# Output of a DFT surrogate (not calculations)

With ML-r2SCAN+rVV10, we obtain for a neutral vacant niobium site in rhombohedral Nb₆Sb₃Te₁₁ [R3m, No. 160] (Nb-rich) a defect formation energy of 2.2 eV.
With ML-r2SCAN+rVV10, we obtain for a neutral Pd vacancy in PdCr2TiSe6 [P-3m1] (Pd-rich) a defect formation energy of 0.8 eV.